Machine-learning estimates, not calculations

We ran ML-r2SCAN+rVV10 on P63/mmc Cd(0001) on Cmcm YSi(010) and found that its ideal work of separation is 1.54 J/m².

When LaPb$_3$(100) (Pm$\bar{3}$m) on a Ca$_4$Bi$_2$O(001) (I4/mmm) substrate is calculated with ML-r2SCAN+rVV10 (remark: this method failed a lab check: work of separation), the ideal work of separation is 1.05 J/m².

When YFeO$_3$(100) (Pnma) on a CaTiO$_3$(100) (Pnma) substrate is calculated with ML-r2SCAN+rVV10, the ideal work of separation is 3.16 J/m².

We ran ML-r2SCAN+rVV10 on SiC(100) (F$\bar{4}$3m) on a LaSeF(0001) (P6$_3$/mmc) substrate and found that its ideal work of separation is 2.11 J/m².

We ran ML-r2SCAN+rVV10 on Pd$_3$Sn(111) (Pm$\bar{3}$m) on a Co(111) (Fm$\bar{3}$m) substrate and found that its ideal work of separation is 3.18 J/m².

When Ti$_3$AlN(110) (Pm$\bar{3}$m) on a CsAu(110) (Pm$\bar{3}$m) substrate is calculated with ML-r2SCAN+rVV10 (remark: this method failed a lab check: work of separation), the ideal work of separation is 1.64 J/m².

When Mo$_5$Si$_3$(100) (I4/mcm) on a BaCl$_2$(100) (Pnma) substrate is calculated with ML-r2SCAN+rVV10 (remark: this method failed a lab check: work of separation), the ideal work of separation is 1 J/m².

We ran ML-r2SCAN+rVV10 on Sr$_4$As$_2$O(001) (I4/mmm) on a La$_4$Ti$_3$O$_{12}$(10$\bar{1}$4) (R$\bar{3}$) substrate and found that its ideal work of separation is 1.05 J/m².

We ran ML-r2SCAN+rVV10 on BaNbO$_3$(110) (Pm$\bar{3}$m) on a CuAlSe$_2$(101) (I$\bar{4}$2d) substrate (remark: this method failed a lab check: work of separation) and found that its ideal work of separation is 1.02 J/m².

When ZrB$_{12}$(110) (Fm$\bar{3}$m) on a HfO$_2$(110) (Pca2$_1$) substrate is calculated with ML-r2SCAN+rVV10 (remark: this method failed a lab check: work of separation), the ideal work of separation is 2.76 J/m².

We ran ML-r2SCAN+rVV10 on Ru(10$\bar{1}$0) (P6$_3$/mmc) on a RhTe(10$\bar{1}$1) (P6$_3$/mmc) substrate and found that its ideal work of separation is 3.2 J/m².

When F-43m GaSb(111)B on F-43m ZnTe(111)A is calculated with ML-r2SCAN+rVV10, the ideal work of separation is 1.64 J/m².

We ran ML-r2SCAN+rVV10 on NaErS$_2$(10$\bar{1}$4) (R$\bar{3}$m) on a Ca$_3$Ti$_2$O$_7$(100) (Cmc2$_1$) substrate and found that its ideal work of separation is 1.26 J/m².

When LaPb$_3$(110) (Pm$\bar{3}$m) on a W$_5$Si$_3$(110) (I4/mcm) substrate is calculated with ML-r2SCAN+rVV10, the ideal work of separation is 2.37 J/m².

We ran ML-r2SCAN+rVV10 on Sr(111)/OsB$_2$(110) (remark: this method has passed no lab check, and failed one on pairs that react) and found that its ideal work of separation is 2.16 J/m².

We ran ML-r2SCAN+rVV10 on C2/c Cu6Sn5(110) on Pnma Sr2Ge(001) (remark: this method failed a lab check: work of separation) and found that its ideal work of separation is 1.5 J/m².

We ran ML-r2SCAN+rVV10 on Fd-3m ScNi2(110) on Pnma Ni2Ge(101) and found that its ideal work of separation is 3.76 J/m².

We ran ML-r2SCAN+rVV10 on BaAg$_2$(112) (Imma) on a BaHCl(001) (P4/nmm) substrate (remark: this method failed a lab check: work of separation) and found that its ideal work of separation is 0.43 J/m².

When RhSi(110) (P2$_1$3) on a NdTe(100) (Fm$\bar{3}$m) substrate is calculated with ML-r2SCAN+rVV10, the ideal work of separation is 1.72 J/m².

We ran ML-r2SCAN+rVV10 on Sb(0001) on BaWO4(101) (scheelite structure) (remark: this method failed a lab check: a work of adhesion's change between two substrates) and found that its ideal work of separation is 0.25 J/m².

When Nb$_5$Se$_4$(110) (I4/m) on a LaP(100) (Fm$\bar{3}$m) substrate is calculated with ML-r2SCAN+rVV10 (remark: this method failed a lab check: work of separation), the ideal work of separation is 0.88 J/m².

When Nb(110)/Si-terminated W$_5$Si$_3$(110) is calculated with ML-r2SCAN+rVV10 (remark: this method has passed no lab check, and failed one on pairs that react), the ideal work of separation is 4.18 J/m².

We ran ML-r2SCAN+rVV10 on SrS(100) (Fm$\bar{3}$m) on a CaNb$_2$O$_4$(100) (Pbcm) substrate and found that its ideal work of separation is 0.7 J/m².

When Pm-3n Nb3Ge(110) on Fd-3m Lu2Ti2O7(110) is calculated with ML-r2SCAN+rVV10 (remark: this method failed a lab check: work of separation), the ideal work of separation is 1.79 J/m².